## LaGdO3 (space group P3m1)
ML-r2SCAN results
remark: without LO-TO splitting
highest zone-center phonon: 531 cm-1

## Fr2LiGaF6 (space group Fm-3m)
ML-r2SCAN+U results
remark: without LO-TO splitting
highest zone-center phonon: 483 cm-1

## a-Sr23.2B21.4O55.4
ML-r2SCAN results
remark: a learned potential made the glass
static dielectric constant: 9.6

## Ti8V2Co (space group C2/m)
ML-r2SCAN results
plasma frequency: 1.91 eV

## amorphous Hf87Ta10La3 oxide
ML-r2SCAN results
remark: a learned potential made the glass
static dielectric constant: 19.6

## CaS(100) [Fm-3m] grown on W2Ce(010) [Pbcn]
ML-r2SCAN+rVV10 results
remark: this method failed a lab check
work of separation: 1.26 J/m²

## W5Si3 deposited on Si(001), with segregated Sc
ML-r2SCAN with HSE06 band edges results
remark: this method failed a lab check
electron barrier: 0.41 eV

## ZrSe2 monolayer contacted by TaC(100)
ML-r2SCAN+rVV10 with HSE06 band edges results
remark: this method failed a lab check
electron barrier: 0.23 eV

## MgZnO2 (space group P3m1), I_O center
an ML model of the study of a defect (r2SCAN, against HSE06's band edges) results
remark: further charges may be stable
defect's formation energy in mid-gap, under the growth that favours it: 1.34 eV

## Ru(0001) on a Si-ended W5Si3-structured W5Si3(110) substrate
ML-r2SCAN+rVV10 results
remark: this method failed a lab check
work of separation: 4.42 J/m²

## Zn15PdZr8O32 (space group P1)
ML-r2SCAN results
estimated band gap: 1.47 eV

## Cd11CaV24O72 (space group Pm)
ML-r2SCAN results
estimated band gap: 2.76 eV

## Sn2BiF (space group P3m1)
ML-r2SCAN+rVV10 results
formation energy: -0.75 eV/atom

## a-Bi21Ge15.8O63.2
ML-r2SCAN+rVV10 results
remark: a learned potential made the glass
formation energy: -1.52 eV/atom

## Cu3Au(111) on a rutile-structured MgF2(110) substrate
ML-r2SCAN+rVV10 with HSE06 band edges results
electron barrier: 3.07 eV

## AgInW2O8 (space group P2/c), Mg on In's site
ML-DD-RSH-CAM results
remark: further charges may be stable
transition level above valence band (0/-1): 1.09 eV

## Na2CeYS4 (space group P2/m)
ML-r2SCAN results
bulk modulus: 47.3 GPa

## LiCdBrCl2 (space group P4/mmm)
ML-HSE06 results
estimated band gap: 3.36 eV

## P4mm PbTiO3(100) on Cmcm KCuO2(010)
ML-r2SCAN+rVV10 with HSE06 band edges results
valence offset (film less substrate): 1.12 eV

## Mg2SnGeAs4 (space group I-4)
ML-r2SCAN results
mean lattice thermal conductivity with one isotope of each element at 300 K by the Boltzmann equation in r2SCAN: 13.5 W/(m K)

## Tm2Sc4CuSn (space group P-1)
ML-r2SCAN, quasi-harmonic to first order results
mean linear thermal expansion at 300 K by r2SCAN: 11.3 10⁻⁶/K

## SrLaMg3AgTe6 (space group Cmcm)
ML-r2SCAN+rVV10 results
electron effective mass: 0.55 m_e

## SnSb2Te4 (space group Cmcm)
ML-r2SCAN results
formation energy: -0.12 eV/atom

## Y2AgPd16 (space group R3m)
ML-r2SCAN, quasi-harmonic to first order results
mean linear thermal expansion at 300 K by r2SCAN: 12.0 10⁻⁶/K